orthorhombic Lu₈Ta₂VGe₂Te₂₂ (Amm2, orthorhombic) by ML-r²SCAN+rVV10 -> heat of formation -0.94 eV/atom